Approximate values from a learned model (not first-principles results):

Within ML-DFT-r2SCAN, YAg12 (I4/mmm) is found to have a F$_{vib}$(200 K) of -18 meV atom⁻¹.
ZnCu$_{2}$GeTeSeS$_{2}$ (P$\bar{1}$, #2) was studied in ML-DFT-r2SCAN, where its F$_{vib}$(200 K) equals 6 meV atom⁻¹.
Within ML-r²SCAN+rVV10, Li2ZnBr4 (Pnma) is found to have a F$_{vib}$(200 K) of -7 meV atom⁻¹.
BaMgFeTe$_{3}$ (Pnma, #62) was studied in ML-r²SCAN+rVV10, where its F$_{vib}$(200 K) equals -15 meV atom⁻¹.
Within ML-r²SCAN+U, Ca$_{2}$CoNbO$_{6}$ (Fm$\bar{3}$m, #225) is found to have a F$_{vib}$(200 K) of 58 meV atom⁻¹.
HfNiGe$_{2}$ (P4/nmm, #129) was studied in ML-DFT-r2SCAN, where its F$_{vib}$(200 K) equals 7 meV atom⁻¹.
FeInN2 (P3121, No. 152) was studied in ML-DFT-r2SCAN, where its F$_{vib}$(200 K) equals 53 meV atom⁻¹.
Within ML-r²SCAN+rVV10, CaScCF (I4$_{1}$/a, #88) is found to have a F$_{vib}$(200 K) of 45 meV atom⁻¹.